Machine-learning estimates, not calculations

1. diamond-cubic Ge (Fd-3m), Al on Ge's site next to Au on Ge's site: estimated HSE pairing energy for Al_{Ge}′ + Au_{Ge}^× -> (Al_{Ge}-Au_{Ge})′ (positive if bound) 0.48 eV
2. α-quartz SiO2, Si vacancy adjacent to a F interstitial defect: estimated HSE pairing energy for V_{Si}^× + F_{i}′ -> (V_{Si}-F_{i})′ (positive if bound) 1.7 eV
3. wurtzite GaN (P6_3mc, no. 186), Si on the N site adjacent to a Li interstitial defect: estimated HSE pairing energy for Si_{N}^• + Li_{i}^• -> (Si_{N}-Li_{i})^•• (positive if bound) -0.03 eV
4. HfO2 (Pca2_1, no. 29), Sr on the Hf site adjacent to a K interstitial defect: surrogate HSE pairing energy for neutral pair from neutral constituents (positive if bound) 4.93 eV
5. 4H-SiC, In on the C site adjacent to Zr on the C site: estimated HSE pairing energy for p-type limit, EF = Ev (positive if bound) 0.34 eV
6. c-Si, Zn substitutional adjacent to a N interstitial defect: surrogate HSE pairing energy for EF = Ev + Eg/2 (positive if bound) 1.57 eV
7. monoclinic ZrO2 (P2_1/c, no. 14), S on the O site adjacent to W on the Zr site: ML-HSE pairing energy for S_{O}^× + W_{Zr}^× -> (S_{O}-W_{Zr})^× (positive if bound) 0.49 eV
8. zinc-blende CdTe (F-43m, no. 216), Te vacancy adjacent to a Cr interstitial defect: ML-predicted HSE pairing energy for EF = Ev + Eg/2 (positive if bound) 0.27 eV
9. θ-Al2O3 (C2/m), Ca on Al's site next to interstitial Mn: ML-predicted HSE pairing energy for Ca_{Al}′ + Mn_{i}^•• -> (Ca_{Al}-Mn_{i})^• (positive if bound) 1.36 eV
10. zinc-blende InP (F-43m, no. 216), Ga on the In site adjacent to Se on the P site: estimated HSE pairing energy for Ga_{In}^× + Se_{P}^• -> (Ga_{In}-Se_{P})^• (positive if bound) -0.01 eV
11. β-Si3N4 (P63/m), Mg on Si's site next to Y on Si's site: surrogate HSE pairing energy for Mg_{Si}^× + Y_{Si}^• -> (Mg_{Si}-Y_{Si})^• (positive if bound) 1.4 eV
12. cuprite (Cu2O), Ba on the Cu site adjacent to Mg on the Cu site: estimated HSE pairing energy for EF = Ev + Eg/2 (positive if bound) -0.15 eV
13. wurtzite ZnO (P63mc), N on O's site next to interstitial Ni: ML-predicted HSE pairing energy for p-type limit, EF = Ev (positive if bound) -0.98 eV
14. zinc-blende GaAs (F-43m, no. 216), Cr interstitial defect adjacent to a F interstitial defect: ML-estimated HSE pairing energy for n-type limit, EF = Ec (positive if bound) 0.35 eV
15. InGaZnO4 (P2/m, no. 10), Y on the Zn site adjacent to a N interstitial defect, ordered alloy: ML-HSE pairing energy for Y_{Zn}^• + N_{i}′ -> (Y_{Zn}-N_{i})^× (positive if bound) 0.95 eV
16. HfZrO4 (Pc, no. 7), antisite Hf on the O sublattice adjacent to In on the Hf site, ordered alloy: surrogate HSE pairing energy for Hf_{O}′ + In_{Hf}′ -> (Hf_{O}-In_{Hf})′′ (positive if bound) 0.72 eV